Estimates for ideal, clean interfaces

Calculations on hexagonal Co(0001) on top of cubic MgAg(110) with ML-estimated r2SCAN+rVV10 yield an ideal work of separation (W_sep) of 2.8 J/m^2.
Calculations on tetragonal Hf3Ge2(100) on top of SiO2(001) (P41212) with ML-estimated r2SCAN+rVV10 (remark: this method failed a lab check: work of separation) yield an ideal work of separation (W_sep) of 2.9 J/m^2.
Calculations on hexagonal Zr(10-11) on top of trigonal Sb2Te(0001) with ML-estimated r2SCAN+rVV10 yield an ideal work of separation (W_sep) of 2.5 J/m^2.
Calculations on P-6m2 WC(10-10) on P63/mmc Be(0001) with ML-estimated r2SCAN+rVV10 yield an ideal work of separation (W_sep) of 4 J/m^2.
Calculations on tetragonal NbAs(001) on top of cubic ZrB12(100) with ML-estimated r2SCAN+rVV10 yield an ideal work of separation (W_sep) of 4.7 J/m^2.
With ML-estimated r2SCAN+rVV10, we obtain for orthorhombic Nb3B4(001) on top of fcc Th(110) an ideal work of separation (W_sep) of 3.3 J/m^2.
Calculations on hexagonal Ru(10-10) on top of B2 TiTc(100) with ML-estimated r2SCAN+rVV10 yield an ideal work of separation (W_sep) of 5.5 J/m^2.
Calculations on the Bi(0001)/N-terminated Ti3AlN(001) (antiperovskite type) interface with ML-estimated r2SCAN+rVV10 (remark: this method has passed no lab check, and failed one on pairs that react) yield a separation work of 1.5 J/m^2.